Surrogate-model predictions

P42/mnm CrO2(101) on P21/c HfO2(10-1); ML-r2SCAN+rVV10 (remark: this method failed a lab check: work of separation); work of separation per unit area 2.1 J m⁻²
TaSe$_3$(001) on TaP(101); ML-r2SCAN+rVV10; work of separation per unit area 1.2 J m⁻²
FeAs$_2$(001) on BaSnO$_3$(110); ML-r2SCAN+rVV10; work of separation per unit area 1.6 J m⁻²
TaP(103) on LaSb(100); ML-r2SCAN+rVV10; work of separation per unit area 1.2 J m⁻²
Pm-3m LaMg(100) on Fm-3m Co2MnSi(111); ML-r2SCAN+rVV10; work of separation per unit area 3.2 J m⁻²
Fd-3m LaRu2(100) on C2221 Y3TaO7(010); ML-r2SCAN+rVV10 (remark: this method failed a lab check: work of separation); work of separation per unit area 2.1 J m⁻²
I4/mmm Y2BiO2(103) on I4/mmm Gd2BiO2(101); ML-r2SCAN+rVV10; work of separation per unit area 1.3 J m⁻²
Ir(001)/TaN-terminated TaN(10$\bar{1}$1) (tungsten carbide type); ML-r2SCAN+rVV10 (remark: this method has passed no lab check, and failed one on pairs that react); interface separation energy 4.7 J m⁻²
YCu$_5$(0001) on NbO(100); ML-r2SCAN+rVV10; work of separation per unit area 3.1 J m⁻²
Pm-3m HfIr3(100) on Fm-3m Pb(100); ML-r2SCAN+rVV10; work of separation per unit area 3 J m⁻²
P63/mmc NiSb(0001) on Fd-3m Si(111); ML-r2SCAN+rVV10 (remark: this method failed a lab check: work of separation); work of separation per unit area 3.8 J m⁻²
P4/mmm NbIr(110) on Cmcm BaPd(010); ML-r2SCAN+rVV10; work of separation per unit area 2 J m⁻²
hexagonal Co(10$\bar{1}$0) on TbN(100); ML-r2SCAN+rVV10 (remark: this method failed a lab check: work of separation); work of separation per unit area 2.1 J m⁻²
SrHfO$_3$(010) on Li$_3$PO$_4$(101); ML-r2SCAN+rVV10; work of separation per unit area 1.3 J m⁻²
Ti$_3$O(0001) on hexagonal C(0001); ML-r2SCAN+rVV10; work of separation per unit area 1.9 J m⁻²
ZnF$_2$(110) on ZnTe(110); ML-r2SCAN+rVV10; work of separation per unit area 0.3 J m⁻²
I-43d Sc4C3(100) on Fd-3m Y2Ti2O7(100); ML-r2SCAN+rVV10; work of separation per unit area 2.6 J m⁻²
MnBi(10$\bar{1}$0) on InS(010); ML-r2SCAN+rVV10 (remark: this method failed a lab check: work of separation); work of separation per unit area 1.1 J m⁻²
F-43m SiGe(110) on Fm-3m K2Te(110); ML-r2SCAN+rVV10; work of separation per unit area 0.7 J m⁻²
Fm-3m TiC(100) on Pm-3m CsPbBr3(100); ML-r2SCAN+rVV10 (remark: this method failed a lab check: work of separation); work of separation per unit area 0.6 J m⁻²
P6/mmm NbAu2(11-20) on Fm-3m Co2MnGe(100); ML-r2SCAN+rVV10; work of separation per unit area 4.1 J m⁻²
LaSF(101) on IrP$_3$(100); ML-r2SCAN+rVV10; work of separation per unit area 1.2 J m⁻²
LaMg$_3$(110) on Pb(111); ML-r2SCAN+rVV10; work of separation per unit area 1.5 J m⁻²
Cmcm Fe3Al2Si4(010) on R3m InSe(0001); ML-r2SCAN+rVV10 (remark: this method failed a lab check: work of separation); work of separation per unit area 1.1 J m⁻²
Sr$_3$P$_2$O$_8$(01$\bar{1}$2) on YAlO$_3$(001); ML-r2SCAN+rVV10; work of separation per unit area 1.8 J m⁻²
Au(111) on Ni$_3$P(101); ML-r2SCAN+rVV10; work of separation per unit area 2.4 J m⁻²
Zr$_9$S$_2$(001) on TiSi$_2$(010) (Cmcm); ML-r2SCAN+rVV10; work of separation per unit area 4.1 J m⁻²
Rh$_2$P(110) on bcc W(111); ML-r2SCAN+rVV10; work of separation per unit area 4.5 J m⁻²
Na(110) on FeNi(001); ML-r2SCAN+rVV10; work of separation per unit area 1.2 J m⁻²
TaN(10$\bar{1}$0) (P$\bar{6}$m2) on TbMg(100); ML-r2SCAN+rVV10; work of separation per unit area 3 J m⁻²
Cu(111) on BaBr$_2$(100); ML-r2SCAN+rVV10 (remark: this method failed a lab check: work of separation); work of separation per unit area 0.5 J m⁻²
TiB$_2$(10$\bar{1}$2) on ErMg(111); ML-r2SCAN+rVV10; work of separation per unit area 3.5 J m⁻²